Properties predicted by machine learning for materials that may not exist (not simulated directly)

| compound | method | remark | result |
|---|---|---|---|
| Ga(010) on V-ended V2AlC(0001) (211 MAX structure) | ML-r2SCAN+rVV10 | this method failed a lab check | work of separation 3.70 J/m² |
| amorphous Al57Sr36C7 oxide | an ML model of a learned potential | - | density 3.51 g/cm³ |